Neural-network predictions for possibly hypothetical materials.

We ran ML-r²SCAN+rVV10 on KLiPaCl6 (P21) and found that its gap slope with pressure is -14 meV/GPa.